Machine-learning estimates, not calculations

Within ML-estimated HSE06, interstitial Br carrying total charge +3 in YF3 [Pnma] (orthorhombic) is found to have a migration energy of 1.68 eV.
Within ML-r2SCAN, Pt_Ti–V_Ti pair in TiC [Fm-3m] (rock-salt) is found to have a migration barrier of 4.49 eV.
Ni(i) [+1] in 4H-SiC was studied in estimated r2SCAN, where its hopping barrier for long-range diffusion equals 1.57 eV.
Within ML-r2SCAN, Ga migration by the interstitial mechanism in GeO2 [P42/mnm] (rutile, charge +1) is found to have a migration energy of 0.51 eV.